Q: What does ML-r2SCAN give for MnAlGe on a Ge(110) substrate?
A: The interfacial energy per unit area (γ_int) is 1.48 J m⁻².

Task: estimate the ML-r2SCAN result for a-HfPbON (30.6 at.% Hf, 5.8 at.% Pb, 56.6 at.% O and 7 at.% N) (remark: a learned potential made the glass).
Answer: dielectric constant κ (static) 21.4